Machine-learning estimates, not calculations

P42/mnm RuO2(100) on Cmc21 Si2N2O(010) by ML-r2SCAN+rVV10 (remark: this method failed a lab check: work of separation) => work of separation 2.3 J/m²
Zr (0001) (P6_3/mmc)/PtP2 (110) (Pa-3) interface by ML-r2SCAN+rVV10 (remark: this method failed a lab check: work of separation) => work of separation 4.14 J/m²
ThO2 (111) (Fm-3m)/Ag2BaGeS4 (100) (I-42m) interface by ML-r2SCAN+rVV10 => work of separation 0.56 J/m²
LaPb3 (111) (Pm-3m)/Nb4O5 (201) (P4_2/nmc) interface by ML-r2SCAN+rVV10 => work of separation 1.5 J/m²
Ti3Al (10-10) (P6_3/mmc)/AgGaTe2 (110) (I-42d) interface by ML-r2SCAN+rVV10 (remark: this method failed a lab check: work of separation) => work of separation 2.21 J/m²
TbTe (100) (Fm-3m)/ZrSi2 (021) (Cmcm) interface by ML-r2SCAN+rVV10 => work of separation 1.21 J/m²
TiIr3 (110) (Pm-3m)/CdBr2 (0001) (P6_3mc) interface by ML-r2SCAN+rVV10 (remark: this method failed a lab check: work of separation) => work of separation 0.55 J/m²
NaMgF3 (001) (Pnma)/BAsO4 (100) (I-4) interface by ML-r2SCAN+rVV10 => work of separation 0.54 J/m²